# Predictions of a model fitted to DFT for possibly hypothetical materials (not calculations)

[ML-r2SCAN+rVV10 with HSE06 band edges] ML BiOBr/Bi(01-12) (remark: this method failed a lab check): n-type Schottky barrier height = -0.34 eV
[ML-r2SCAN+rVV10 with HSE06 band edges] ML WSi2N4/HfSiS (remark: this method failed a lab check): n-type Schottky barrier height = 1.84 eV
[ML-r2SCAN+rVV10 with HSE06 band edges] ML PdS2/NbC(100) (remark: this method failed a lab check): n-type Schottky barrier height = 0.56 eV
[ML-r2SCAN+rVV10 with HSE06 band edges] ML MoSSe (S side down)/Sn(100) (remark: this method failed a lab check): n-type Schottky barrier height = 0.35 eV
[ML-r2SCAN+rVV10 with HSE06 band edges] ML MoSi2N4/RhTe2 (remark: this method failed a lab check): n-type Schottky barrier height = 1.43 eV
[ML-r2SCAN+rVV10 with HSE06 band edges] ML Bi2Se3/Os(10-10) (remark: this method failed a lab check): n-type Schottky barrier height = -0.41 eV
[ML-r2SCAN+rVV10 with HSE06 band edges] ML PbI2/NbS2 (remark: this method failed a lab check): n-type Schottky barrier height = 1.93 eV
[ML-r2SCAN+rVV10 with HSE06 band edges] ML SnS2/Zn(10-10) (remark: this method failed a lab check): n-type Schottky barrier height = 0.18 eV
[ML-r2SCAN+rVV10 with HSE06 band edges] ML Bi2Se3/AuAl2(111) (remark: this method failed a lab check): n-type Schottky barrier height = -0.89 eV
[ML-r2SCAN+rVV10 with HSE06 band edges] ML GeS/RuO2(110) (remark: this method failed a lab check): n-type Schottky barrier height = 1.50 eV
[ML-r2SCAN+rVV10 with HSE06 band edges] ML MoS2/RuAl(110) (remark: this method failed a lab check): n-type Schottky barrier height = 0.79 eV
[ML-r2SCAN+rVV10 with HSE06 band edges] monolayer BiOBr on Cu(100) (remark: this method failed a lab check): n-type Schottky barrier height = -0.51 eV
[ML-r2SCAN+rVV10 with HSE06 band edges] ML SnS2/1T-TaS2 (remark: this method failed a lab check): n-type Schottky barrier height = 0.36 eV
[ML-r2SCAN+rVV10 with HSE06 band edges] ML PdS2/Bi(01-12) (remark: this method failed a lab check): n-type Schottky barrier height = 0.46 eV
[ML-r2SCAN+rVV10 with HSE06 band edges] ML PtS2/VTe2 (remark: this method failed a lab check): n-type Schottky barrier height = 0.74 eV
[ML-r2SCAN+rVV10 with HSE06 band edges] ML α-In2Se3 (octahedral In down)/In(101) (remark: this method failed a lab check): n-type Schottky barrier height = -0.55 eV
[ML-r2SCAN+rVV10 with HSE06 band edges] ML WSi2N4/Ni(100) (remark: this method failed a lab check): n-type Schottky barrier height = 0.42 eV
[ML-r2SCAN+rVV10 with HSE06 band edges] ML PdSe2/Pt(111) (remark: this method failed a lab check): n-type Schottky barrier height = 1.05 eV
[ML-r2SCAN+rVV10 with HSE06 band edges] monolayer BiOI on ZrTe2 (remark: this method failed a lab check): n-type Schottky barrier height = 0.18 eV
[ML-r2SCAN+rVV10 with HSE06 band edges] ML Bi2Te3/Ir(111) (remark: this method failed a lab check): n-type Schottky barrier height = -0.59 eV
[ML-r2SCAN+rVV10 with HSE06 band edges] ML GaTe/Pb(100) (remark: this method failed a lab check): n-type Schottky barrier height = 0.49 eV
[ML-r2SCAN+rVV10 with HSE06 band edges] ML Bi2Te3/Zn(10-10) (remark: this method failed a lab check): n-type Schottky barrier height = -0.64 eV
[ML-r2SCAN+rVV10 with HSE06 band edges] monolayer PtS2 on ZrSiSe (remark: this method failed a lab check): n-type Schottky barrier height = 0.79 eV
[ML-r2SCAN+rVV10 with HSE06 band edges] ML Sb2Te3/Zn(10-10) (remark: this method failed a lab check): n-type Schottky barrier height = -0.15 eV